formula & space group & theory & electron effective mass in the ab plane [mₑ] \\
\hline
trigonal Na$_2$TiF$_6$ & #150 & ML-DFT (r2SCAN) & 40 \\
tetragonal Na$_3$WSe$_4$Cl & #129 & ML-DFT (r2SCAN) & 0.7 \\